Within ML-HSE, a (100)-oriented surface of X1-Sm2SiO5 (from the bulk band edges) (remark: 4f levels left out) is found to have an ionization potential (IP) of 6.63 eV.
Within ML-r2SCAN+rVV10 with HSE06 band edges, Pm-3m TiTc(110) on Fm-3m MgO(100), fit 2 (remark: this method failed a lab check) is found to have an electron barrier height of 2.93 eV.
Within ML-HSE, Cu7GaAl6O14 in No. 176 is found to have a predicted VBM–CBM gap of 3.27 eV.
O replacing P in Sr2AlGeP in No. 11 (Δμ at the growth limit of lowest defect ΔHf) was studied in ML-r2SCAN+rVV10 with HSE06 band edges (remark: further charges may be stable), where its defect formation enthalpy with the Fermi energy at midgap equals 0.56 eV.
Within an ML model of a dielectric-dependent hybrid with spin–orbit coupling, the junction between AlYO3 and Sr0.5Pb0.5Hf0.5Ti0.5O3, strained to SrTiO3 (001) (remark: this method failed a lab check) is found to have a valence band offset Ev(AlYO3) − Ev(Sr0.5Pb0.5Hf0.5Ti0.5O3) of -1.14 eV.
The (120) surface of LiCuO2 in I4/m (from the bulk band edges) was studied in ML-r2SCAN+U, where its ionization potential (IP) equals 6.59 eV.
Within ML-r2SCAN+rVV10, amorphous Ta35Si53H12 at 2.293 g/cm³ (remark: a learned potential made the glass) is found to have a Young's modulus of 157 GPa.
Cs2SnBr6 in No. 225 was studied in ML-r2SCAN+rVV10 (remark: without LO-TO splitting), where its maximum zone-center phonon frequency (no LO-TO splitting) equals 210 cm-1.
Zn(0001) on TiO2(001) (brookite structure) was studied in ML-r2SCAN+rVV10 (remark: this method failed a lab check), where its W_sep equals 0.58 J/m².
a-B0.58V0.38P0.04 was studied in ML-r²SCAN (remark: a learned potential made the glass; the modulus is about 15% above a fully relaxed glass's), where its Young's modulus equals 280 GPa.
Ca0.5Pb0.5Zr0.25Ti0.75O3/SrZr0.25Hf0.75O3 on SrTiO3(001) was studied in an ML model of a dielectric-dependent hybrid with spin–orbit coupling (remark: this method failed a lab check), where its conduction band offset Ec(SrZr0.25Hf0.75O3) − Ec(Ca0.5Pb0.5Zr0.25Ti0.75O3) equals 2.03 eV.
Within ML-r²SCAN, Zr3NbGe in P21/c is found to have an enthalpy of formation of -0.39 eV/atom.
Within ML-r2SCAN+rVV10, the Re(0001)–C40-type NbSi2(11−21) interface (remark: this method failed a lab check) is found to have a W_sep of 4.62 J/m².
rhombohedral NaInSe2(11-20) grown on tetragonal AgLaOS(001) was studied in ML-r2SCAN+rVV10 with HSE06 band edges, where its valence band offset Ev(NaInSe2) − Ev(AgLaOS) equals -0.83 eV.
Si on C's site in B4C in R-3m was studied in ML-HSE (remark: further charges may be stable), where its (+1/0) thermodynamic transition level above the valence band edge equals 0.66 eV.
A (100)-oriented surface of Cd5As2Cl4 in No. 6 was studied in ML-r2SCAN+rVV10, where its surface energy per unit area equals 0.30 J/m².